Machine-learning estimates, not calculations

## hexagonal SrAgP (0001) with a TiSi2 (021) [Cmcm] overlayer
estimated r2SCAN+rVV10 results
remark: this method failed a lab check: work of separation
interfacial work of separation: 1.7 J/m^2

## Pm-3m SrMg(100) on F-43m GaAs(100)
estimated r2SCAN+rVV10 results
remark: this method failed a lab check: work of separation
interfacial work of separation: 2.7 J/m^2

## rhombohedral AgScO2 (11-20) with a hexagonal NbN (10-12) overlayer
estimated r2SCAN+rVV10 results
remark: this method failed a lab check: work of separation
interfacial work of separation: 2.8 J/m^2

## hexagonal MoSe2 (0001) with a MAX-phase Ti2GaN (10-10) overlayer
estimated r2SCAN+rVV10 results
remark: this method failed a lab check: work of separation
interfacial work of separation: 0.6 J/m^2

## monoclinic InTaO4 (010) with a trigonal Ti3O (10-10) overlayer
estimated r2SCAN+rVV10 results
remark: this method failed a lab check: work of separation
interfacial work of separation: 3.3 J/m^2

## tetragonal Zr3Te (110) with a hexagonal CrSb (10-10) overlayer
estimated r2SCAN+rVV10 results
interfacial work of separation: 3 J/m^2

## body-centered tetragonal In (110) with a monoclinic Pt3Si (11-1) overlayer
estimated r2SCAN+rVV10 results
interfacial work of separation: 2.4 J/m^2

## cubic V3Sn (100) with a cubic TaN (100) overlayer
estimated r2SCAN+rVV10 results
interfacial work of separation: 3.3 J/m^2

## tetragonal ZnP2 (001) with a vacancy-ordered double perovskite Cs2ZrCl6 (100) overlayer
estimated r2SCAN+rVV10 results
interfacial work of separation: 0.2 J/m^2

## P63/mmc V2AlC(0001) on Fm-3m Rb2O(111)
estimated r2SCAN+rVV10 results
remark: this method failed a lab check: work of separation
interfacial work of separation: 0.8 J/m^2

## tetragonal Cr5B3 (101) with a L12 NbRh3 (100) overlayer
estimated r2SCAN+rVV10 results
interfacial work of separation: 5.5 J/m^2

## CuAu (101) on top of Mo-terminated MoB2 (0001)
estimated r2SCAN+rVV10 results
remark: this method has passed no lab check, and failed one on pairs that react
interfacial work of separation: 3.7 J/m^2

## cubic ZrO2 (111) with a cubic TaN (100) overlayer
estimated r2SCAN+rVV10 results
remark: this method failed a lab check: work of separation
interfacial work of separation: 1.7 J/m^2

## rhombohedral Ti2O3 (01-12) with a monoclinic MoO2 (100) overlayer
estimated r2SCAN+rVV10 results
interfacial work of separation: 3.5 J/m^2

## Pm-3m Ni3Si(110) on Fm-3m Cu(100)
estimated r2SCAN+rVV10 results
interfacial work of separation: 4.2 J/m^2

## trigonal CaMg2As2 (10-11) with a tetragonal NbAs (001) overlayer
estimated r2SCAN+rVV10 results
remark: this method failed a lab check: work of separation
interfacial work of separation: 1.9 J/m^2

## trigonal CaCd2As2 (0001) with a rhombohedral Bi2Te2S (0001) overlayer
estimated r2SCAN+rVV10 results
interfacial work of separation: 0.5 J/m^2

## monoclinic LuNbO4 (010) with an orthorhombic Zn2SnO4 (010) [spinel (110)] overlayer
estimated r2SCAN+rVV10 results
interfacial work of separation: 1.3 J/m^2

## tetragonal CaMoO4 (001) with a body-centered tetragonal In (110) overlayer
estimated r2SCAN+rVV10 results
remark: this method failed a lab check: work of separation
interfacial work of separation: 0.4 J/m^2

## cubic TiRu (110) with a hexagonal LaGa2 (10-12) overlayer
estimated r2SCAN+rVV10 results
interfacial work of separation: 3 J/m^2

## bcc W (110) with a cubic V3Sb (111) overlayer
estimated r2SCAN+rVV10 results
interfacial work of separation: 4.7 J/m^2

## fcc Ni (110) with a hexagonal Mn5Ge3 (10-10) overlayer
estimated r2SCAN+rVV10 results
interfacial work of separation: 3.5 J/m^2

## orthorhombic Y4C5 (110) with an orthorhombic PtSi (011) overlayer
estimated r2SCAN+rVV10 results
interfacial work of separation: 2.3 J/m^2

## TiAl(101) on V-ended VB2(0001) (aluminium diboride structure)
estimated r2SCAN+rVV10 results
remark: this method has passed no lab check, and failed one on pairs that react
interfacial work of separation: 4.5 J/m^2